Approximate values from a learned model for known or invented materials:

[ML-HSE06+SOC] InxGa1−xAs (x = 0.375)/Zn0.875Cd0.125S0.1875Se0.8125 heterostructure, (001) orientation, at the in-plane lattice constant of Al0.75Ga0.25As (remark: this method failed a lab check): electron barrier from the first layer into the second = 0.36 eV
[ML-r2SCAN+rVV10] La3MnO (space group Cmcm), (150) surface: surface energy = 0.94 J/m²
[ML-HSE] LaBiO2Se(010) surface (space group Cmcm, No. 63), from the bulk band edges: ionization energy = 6.16 eV
[ML-HSE06+SOC] Ge0.875Sn0.125/Si0.4375Ge0.5625 on Ge(001) (remark: this method failed a lab check): electron barrier from the first layer into the second = -0.21 eV
[ML-HSE06+SOC] ZnxCd1−xSe (x = 0.6875)/In0.375Al0.1875Ga0.4375As0.5P0.5 heterostructure, (001) orientation, at the in-plane lattice constant of Zn0.75Cd0.25Se (remark: this method failed a lab check): electron barrier from the first layer into the second = 0.25 eV
[ML-HSE] LaYMgO4 (space group P4122): predicted band gap = 5.20 eV
[ML-HSE] Li10Nb2H7 (space group P4/ncc, No. 130): predicted band gap = 0.00 eV
[ML-r2SCAN+rVV10] bilayer TaAgP2S6 (remark: this method failed a lab check): work of separation = 0.253 J/m²
[ML-r2SCAN+rVV10] Pb(001) in contact with YAlO3(100) (orthorhombic perovskite type) (remark: this method failed a lab check): work of separation = 0.55 J/m²
[ML-r²SCAN] CaZnIrO5 (space group P1, No. 1): formation energy = -1.60 eV per atom
[ML-r²SCAN] BiTiSbO6 (space group P-31c, No. 163): hole mass = 0.59 m_e
[ML-HSE06 on a learned potential's paths] Cr(OH)Cl2 (space group Fddd, No. 70), chromium vacancy migration, ion charge: 3, path: the easiest: migration barrier = 1.79 eV
[ML-r2SCAN with HSE06 band edges] TaRu on GaN(10-10) (remark: this method failed a lab check): electron barrier = 0.70 eV
[ML-r2SCAN+rVV10] 1L-PbI2 on a Fe(100) electrode: unrelaxed work of separation = 1.17 J/m²
[ML-r²SCAN] Ca7Be6Bi3Pd14O6 (space group P3, No. 143): formation energy = -1.34 eV per atom
[ML-HSE] SrMg5Bi4 (space group P-3m1, No. 164), bismuth interstitial (remark: further charges may be stable): transition level above valence band (+1/0) = 0.39 eV
[ML-r²SCAN] Mg5Al3Zn3Ni3 (space group R3m): predicted band gap = 0.00 eV
[ML-r2SCAN with hybrid band edges] a-Al0.8Ta0.2O1.7 deposited on InAs (remark: a learned potential made the glass; this method failed a lab check): electron barrier = 3.51 eV
[ML-r2SCAN+rVV10] amorphous Sn44Si23In20Zn13 oxide (remark: a learned potential made the glass): formation energy = -2.02 eV/atom
[ML-r2SCAN+rVV10] two-layer CrBr3 (remark: this method failed a lab check): work of separation = 0.202 J/m²
[ML-HSE] C12H11N5O (space group P21, No. 4): predicted band gap = 3.90 eV
[ML-r²SCAN] LiGd3Cd4CoCu (space group Amm2, No. 38): formation energy = -0.25 eV per atom
[ML-r2SCAN+rVV10] Bi2SiS4(0001) surface (space group R3m, No. 160): surface energy = 0.14 J/m²
[ML-r²SCAN] Cs3LiBe2O4 (space group P3121, No. 152): electronic permittivity = 3.06
[ML-r2SCAN with HSE06 band edges] Mg2SiGeN4 (space group I-4), S on N's site (remark: further charges may be stable): transition level above valence band (+1/0) = 4.07 eV
[ML-r2SCAN+rVV10] Ra2SiS4 (space group Pnma, No. 62): hole mass = 1.29 m_e
[ML-r2SCAN with HSE06's shift] melt-quenched amorphous As52Se27Si21 (remark: a learned potential made the glass; this method failed a lab check): predicted Tauc gap = 1.42 eV
[ML-r2SCAN+rVV10 with HSE06 band edges] Fe(110) on LaScO3(001) (orthorhombic perovskite structure): electron barrier = 1.89 eV
[ML-r²SCAN] Cu4HfSe4 (space group I-42m, No. 121): mean lattice thermal conductivity with one isotope of each element at 300 K by the Boltzmann equation in r2SCAN = 2.19 W/(m K)
[ML-r2SCAN+U] Pb2ZrTiO6 (space group Cm): shear modulus = 46.0 GPa
[ML-r²SCAN] BaTi3V3SnN3 (space group Cmcm): predicted band gap = 0.00 eV
[ML-HSE] CuK15Bi8As8 (space group C2, No. 5): predicted band gap = 0.91 eV